Surrogate-model predictions

## C15 YNi<sub>2</sub>(100)/monoclinic BiVO<sub>4</sub>(010) junction
ML-predicted r2SCAN+rVV10 results
remark: this method failed a lab check: work of separation
separation work: 2.25 J m-2

## cubic LaB<sub>6</sub>(111)/trigonal HfSe<sub>2</sub>(0001) junction
ML-predicted r2SCAN+rVV10 results
remark: this method failed a lab check: work of separation
separation work: 0.45 J m-2

## bcc V(100)/cubic Si(100) junction
ML-predicted r2SCAN+rVV10 results
remark: this method failed a lab check: work of separation
separation work: 4.07 J m-2

## CuPd(110) on top of YF<sub>3</sub>(111)
ML-predicted r2SCAN+rVV10 results
remark: this method failed a lab check: a work of adhesion's change between two substrates
ideal work of separation (W<sub>sep</sub>): 0.59 J m-2

## P6422 TaSi2(10-10) on P3221 SiO2(10-11)
ML-predicted r2SCAN+rVV10 results
remark: this method failed a lab check: work of separation
separation work: 2.77 J m-2

## I41md TaAs(001) on Im-3m V(110)
ML-predicted r2SCAN+rVV10 results
separation work: 5.02 J m-2

## NaTl-type LiGa(111)/tetragonal TiAlN<sub>2</sub>(001) [rock salt (100)] junction
ML-predicted r2SCAN+rVV10 results
separation work: 1.4 J m-2

## cubic CoSi(111)/cubic BP(111)B junction
ML-predicted r2SCAN+rVV10 results
remark: this method failed a lab check: work of separation
separation work: 3.32 J m-2